Properties predicted by machine learning for known or invented materials:

Calculations on P42/mnm ZnF2(100) on R3m GeTe(11-20) with ML-r2SCAN+rVV10 (remark: this method failed a lab check) yield a separation work of 0.4 J/m2.
Calculations on Pnma SrZnO2(100) on F-43m InP(110) with ML-r2SCAN+rVV10 (remark: this method failed a lab check) yield a separation work of 1.0 J/m2.
With ML-r2SCAN+rVV10, we obtain for NbIr3(100) (Pm-3m) grown on HgIn(01-12) (R-3m) (remark: this method failed a lab check) a separation work of 3.3 J/m2.
With ML-r2SCAN+rVV10, we obtain for Ar(110) (Fm-3m) grown on LaGaO3(001) (Pnma) (remark: this method failed a lab check) a separation work of 0.2 J/m2.
Calculations on SiO2(001) (P4_12_12) grown on ScAl3(111) (Pm-3m) with ML-r2SCAN+rVV10 (remark: this method failed a lab check) yield a separation work of 2.1 J/m2.
With ML-r2SCAN+rVV10, we obtain for I4/mmm ZrH2(101) on F-43m CdTe(110) (remark: this method failed a lab check) a separation work of 0.8 J/m2.
Calculations on In(110) (I4/mmm) grown on TiSi2(001) (Fddd) with ML-r2SCAN+rVV10 (remark: this method failed a lab check) yield a separation work of 1.7 J/m2.
Calculations on MgAl2O4(110) (Fd-3m) grown on VFeSb(110) (F-43m) with ML-r2SCAN+rVV10 (remark: this method failed a lab check) yield a separation work of 1.8 J/m2.
With ML-r2SCAN+rVV10, we obtain for Fm-3m NbC(100) on P-4m2 InGaP2(100) [zincblende (110)] (remark: this method failed a lab check) a separation work of 1.0 J/m2.
With ML-r2SCAN+rVV10, we obtain for BaTiO3(100) (Amm2) grown on YSe(100) (Fm-3m) (remark: this method failed a lab check) a separation work of 1.9 J/m2.
With ML-r2SCAN+rVV10, we obtain for TaB2(10-12) (P6/mmm) grown on Si2CN4(100) (Aea2) (remark: this method failed a lab check) a separation work of 2.1 J/m2.
With ML-r2SCAN+rVV10, we obtain for Na2Te(110) (Fm-3m) grown on As2Se3(010) (P2_1/c) (remark: this method failed a lab check) a separation work of 0.3 J/m2.
With ML-r2SCAN+rVV10, we obtain for Co2FeAl(100) (Fm-3m) grown on Bi2Ir2O7(111) (Fd-3m) (remark: this method failed a lab check) a separation work of 3.3 J/m2.
With ML-r2SCAN+rVV10, we obtain for Nb6C5(021) (C2/m) grown on ScBO3(10-14) (R-3c) (remark: this method failed a lab check) a separation work of 1.3 J/m2.
With ML-r2SCAN+rVV10, we obtain for SrTa2O6(100) (Pnma) grown on Te2O5(001) (P2_1) (remark: this method failed a lab check) a separation work of 1.3 J/m2.
With ML-r2SCAN+rVV10, we obtain for TiN(100) (Fm-3m) grown on Cu2O(110) (Pn-3m) (remark: this method failed a lab check) a separation work of 1.8 J/m2.
With ML-r2SCAN+rVV10, we obtain for Pnma GdAlO3(001) on I-42d AgAlTe2(101) (remark: this method failed a lab check) a separation work of 0.9 J/m2.
With ML-r2SCAN+rVV10, we obtain for Fm-3m NaCl(110) on Amm2 BaTiO3(100) (remark: this method failed a lab check) a separation work of 0.7 J/m2.
With ML-r2SCAN+rVV10, we obtain for Fm-3m TiC(100) on Fm-3m SrSe(100) (remark: this method failed a lab check) a separation work of 0.6 J/m2.
Calculations on CaF2(111) (Fm-3m) grown on Ag3AsS4(010) (Pmn2_1) with ML-r2SCAN+rVV10 (remark: this method failed a lab check) yield a separation work of 0.3 J/m2.
Calculations on SrCl2(110) (Fm-3m) grown on GeTe(11-20) (R3m) with ML-r2SCAN+rVV10 (remark: this method failed a lab check) yield a separation work of 0.3 J/m2.
With ML-r2SCAN+rVV10, we obtain for GaGeTe(0001) (R-3m) grown on LaN(100) (Fm-3m) (remark: this method failed a lab check) a separation work of 0.5 J/m2.
Calculations on Ba3TiS5(001) (I4/mcm) grown on SrTiO3(110) (Pm-3m), fit 3 with ML-r2SCAN+rVV10 (remark: this method failed a lab check) yield a separation work of 1.0 J/m2.
Calculations on AuSn4(001) (Ccce) grown on Tl2O(0001) (R-3m) with ML-r2SCAN+rVV10 (remark: this method failed a lab check) yield a separation work of 0.4 J/m2.